Surrogate-model predictions for materials that may not exist.

ML-r2SCAN+rVV10 with HSE06 band edges run on Cs₄P₂S₉ [C2/c], Ge_P defect, growth conditions most conducive to defect formation (remark: further charges may be stable) finished: formation energy with the Fermi level at midgap = 0.24 eV
ML-r2SCAN+rVV10 run on (110)-oriented RbCdBr₃ surface [Pm3̄m] finished: E_surf = 0.28 J/m^2
ML-r2SCAN run on PdW/hafnium silicate interface (remark: a learned potential made the glass) finished: unrelaxed work of adhesion = 0.79 J/m^2
an ML model of the study of a defect (r2SCAN+rVV10, against HSE06's band edges) run on ordered BeSnSb₁.₅As₀.₅ [C2], Ga_Be defect (remark: further charges may be stable) finished: defect formation enthalpy at mid-gap EF under the growth conditions most favourable to the defect = 0.52 eV
ML-r2SCAN+rVV10 with HSE06 band edges run on Na₂Ag₂CaCl₆ [C2/m], Li_Ca defect (remark: further charges may be stable) finished: transition level ε(0/-) measured from the VBM = 1.22 eV
ML-r2SCAN+D3 run on a-Ga₁₁Ge₁₅Te₄₃Se₃₁ (remark: a learned potential made the glass) finished: formation energy E_f = -0.14 eV per atom
ML-r2SCAN+rVV10 with HSE06 band edges run on cubic lead titanate (110)/cubic Ca₃BiN(100) finished: Ev(PbTiO₃) - Ev(Ca₃BiN) = -2.85 eV
ML-r2SCAN+rVV10 with HSE06 band edges run on P63/mmc AgAlO2(10-10) on R-3m CuInO2(01-12) finished: Ev(AgAlO₂) - Ev(CuInO₂) = -1.16 eV
ML-r2SCAN+rVV10 run on a-Ga₃₂Sn₄Se₆₄ (remark: a learned potential made the glass) finished: ΔEf = -0.46 eV per atom
ML-r2SCAN+rVV10 with HSE06 band edges run on iridium ditelluride contact to 1L-MoSe₂ (remark: this method failed a lab check) finished: Schottky barrier height for electrons = 0.98 eV
ML-r2SCAN run on Nd3WO6(BO3) [P63], neutral B vacancy, B-rich finished: formation enthalpy = 9.26 eV
ML-r2SCAN run on La₂Sn₅/silicon(111) contact finished: interface energy = 0.38 J/m^2
ML-r2SCAN run on crystalline WZrN₂/hafnium silicate interface, with 2 O/nm² at the interface (remark: a learned potential made the glass; this method failed a lab check) finished: eWF = 4.88 eV
ML-r2SCAN run on LiAgS [P63/mmc] finished: B0 = 55 GPa
ML-DD-RSH-CAM run on GaSb [P42/mnm], Ni on Ga's site (remark: further charges may be stable) finished: transition level ε(0/-) measured from the VBM = 0.04 eV
ML-r2SCAN run on ordered LiHf₀.₅Zr₀.₅TcSi [P4̄m2] finished: B0 = 152 GPa
ML-r2SCAN+U run on ordered W₀.₁₂₅Mo₀.₈₇₅O₃ [R3] finished: mh = 5.7 m_e
ML-r2SCAN with HSE06 band edges run on Bi₂(SO₄)(TeO₃)₂ [C2/c], Cl_O defect, growth conditions most conducive to defect formation (remark: further charges may be stable) finished: formation energy with the Fermi level at midgap = 1.27 eV
ML-r2SCAN+rVV10 on a learned potential's paths run on La₅Te₃ [P6₃/mcm], Va_La migration, path: the easiest finished: diffusion barrier = 0.97 eV
ML-r2SCAN run on Ca2RhAu2 [Pna21] finished: shear modulus = 25.2 GPa
ML-r2SCAN+rVV10 run on Cs₂SnSe₂Te [C2/m], Va_Cs⁰ defect, Cs-rich chemical potentials finished: formation enthalpy = 3.86 eV
ML-r2SCAN+rVV10 run on Hg₃BeTe₄ [P4̄3m] (remark: without LO-TO splitting) finished: highest Γ-point phonon frequency = 401 1/cm
ML-PBEsol run on (110)-oriented BaHf₆ surface [Pm3̄m] finished: E_surf = 1.19 J/m^2
ML-r2SCAN+rVV10 run on (015)-oriented Sc₂In₂Sb₂Ni surface [Immm] finished: vacuum work function = 4.17 eV